Predictions of a model fitted to DFT for possibly hypothetical materials (not calculations).

With ML-DFT-r2SCAN, we obtain for the (112) surface of Zr2Nb4In (P4/nmm) a surface energy per unit area of 1.9 J/m². Calculations on the (20-21) surface plane of LaSc<sub>2</sub>Se<sub>3</sub> (lanthanum scandium selenide) (P6<sub>3</sub>/mmc) with ML-r²SCAN+rVV10 yield a surface energy per unit area of 0.9 J/m². With ML-DFT-r2SCAN, we obtain for the (01-18) surface of Li4BeN2 (R-3m) a surface energy per unit area of 0.7 J/m². Calculations on a (211)-oriented intermetallic ZrZn<sub>2</sub>Al surface (P4/mmm) with ML-DFT-PBEsol yield a surface energy per unit area of 2.0 J/m². Calculations on the (011) surface plane of Li<sub>3</sub>PO<sub>4</sub> (trilithium phosphate) (P2/c) with ML-DFT-r2SCAN yield a surface energy per unit area of 0.5 J/m². Calculations on a (114)-oriented intermetallic MnAg<sub>3</sub> surface (Imma) with ML-DFT-r2SCAN yield a surface energy per unit area of 1.1 J/m². Calculations on the (10-10) surface of YZr5Sc3C8 (P-3m1) with ML-DFT-r2SCAN yield a surface energy per unit area of 2.2 J/m². With ML-r²SCAN+rVV10, we obtain for the (10-11) surface plane of Ca<sub>4</sub>LaTe<sub>5</sub> (calcium lanthanum telluride) (R-3m) a surface energy per unit area of 0.8 J/m².